Machine-learning estimates, not calculations

HfO2 in P21/c, Co migration by the interstitial mechanism, monoclinic, charge +1
functional: ML-estimated DFT (r2SCAN)
migration barrier: 2.97 eV

GeO2 in P3121, diffusion of interstitial palladium, α-quartz, 3+ charge state
functional: ML-estimated DFT (r2SCAN)
migration barrier: 0.77 eV

MgO in Fm-3m, diffusion of interstitial platinum, rock-salt, 1+ charge state
functional: estimated hybrid DFT (HSE06)
migration barrier: 0.66 eV

CaF2 in Fm-3m, Se migration by the vacancy mechanism, fluorite-type, on F's site, paired with a vacancy of F, charge 0
functional: ML-predicted DFT (r2SCAN)
migration barrier: 2.34 eV

ZrO2 in P21/c, diffusion of interstitial zinc, monoclinic, neutral charge state
functional: ML-hybrid DFT (HSE06)
migration barrier: 1.97 eV

ZnTe in F-43m, Co migration by the interstitial mechanism, zinc-blende, charge 0
functional: estimated DFT (r2SCAN)
migration barrier: 0.34 eV

SiC in F-43m, diffusion of silicon-site cobalt via silicon vacancies, 3C, 2- charge state
functional: ML-predicted hybrid DFT (HSE06)
migration barrier: 3.48 eV

YOF in R-3m, diffusion of interstitial platinum, rhombohedral, 2+ charge state
functional: surrogate DFT (r2SCAN)
migration barrier: 2.04 eV

BeO in P63mc, Mo migration by the vacancy mechanism, wurtzite, on Be's site, paired with a vacancy of Be, charge +2
functional: ML-DFT (r2SCAN)
migration barrier: 2.88 eV

Y2O3 in Ia-3, diffusion of interstitial arsenic, bixbyite, 5+ charge state
functional: estimated hybrid DFT (HSE06)
migration barrier: 2.24 eV

LiTaO3 in R3c, diffusion of interstitial barium, rhombohedral, 2+ charge state
functional: estimated hybrid DFT (HSE06)
migration barrier: 1.96 eV

BAs in F-43m, diffusion of boron-site nickel via boron vacancies, zinc-blende, 2+ charge state
functional: estimated hybrid DFT (HSE06)
migration barrier: 3.9 eV

LaAlO3 in R-3c, Mo migration by the interstitial mechanism, rhombohedral, charge +2
functional: estimated DFT (r2SCAN)
migration barrier: 1.6 eV

WS2 in P63/mmc, diffusion of interstitial silicon, bulk 2H, 2- charge state
functional: ML-estimated DFT (r2SCAN)
migration barrier: 1.01 eV

La2O3 in P-3m1, diffusion of interstitial bromine, hexagonal, 3+ charge state
functional: ML-DFT (r2SCAN)
migration barrier: 1.63 eV

InP in F-43m, diffusion of interstitial chlorine, zinc-blende, 3+ charge state
functional: surrogate DFT (r2SCAN)
migration barrier: 1.6 eV